Estimates for ideal, clean interfaces

potassium zinc fluoride (100) covered by Zr3AlN(001)
functional: estimated r2SCAN+rVV10
remark: this method failed a lab check: work of separation
work of separation (WoS): 1.9 J/m2

BaMg2As2(0001) covered by Nb5N6(0001)
functional: estimated r2SCAN+rVV10
remark: this method failed a lab check: work of separation
work of separation (WoS): 2.2 J/m2